monolayer BiOI in contact with Sb(01-12) by ML-r²SCAN+rVV10 → work of adhesion W_adh for rigid separation 0.27 J/m^2
β-Al0.75In0.25GaO3–β-Al0.5Ga1.5O3 heterointerface grown on β-Al0.75Ga1.25O3(010) by an ML model of a dielectric-dependent hybrid with spin–orbit coupling (remark: this method failed a lab check) → conduction band offset ΔEc (positive if lower in β-Al0.75In0.25GaO3) 0.01 eV
AlTi3O6 (010) surface (P21/c, no. 14) by ML-r2SCAN → E_surf 1.45 J/m^2
glassy silicon yttrium titanium oxide (Y/(Si+Y+Ti) = 0.04, Ti/(Si+Y+Ti) = 0.02) by ML-HSE06 (remark: a learned potential made the glass) → predicted bandgap with tail states 5.75 eV
Cmcm Hf3AlN(001) on Fm-3m NaBr(100) by ML-r²SCAN+rVV10 with HSE06 band edges (remark: this method failed a lab check) → Ec − EF at the interface 0.72 eV
glassy As–Te–Se (33 at.% As, 41 at.% Te and 26 at.% Se) by ML-r²SCAN+rVV10 (remark: a learned potential made the glass) → elastic modulus 17.3 GPa
glassy HfZrSrOx (Hf:Zr:Sr = 44:43:13) by ML-r²SCAN+rVV10 (remark: a learned potential made the glass) → ΔEf -3.68 eV atom⁻¹
In0.75Ga0.25As0.8125Sb0.1875–GaAs0.5Sb0.5 heterointerface grown on GaSb(001) by ML-HSE06 with spin–orbit coupling (remark: this method failed a lab check) → conduction band offset ΔEc (positive if lower in In0.75Ga0.25As0.8125Sb0.1875) 0.38 eV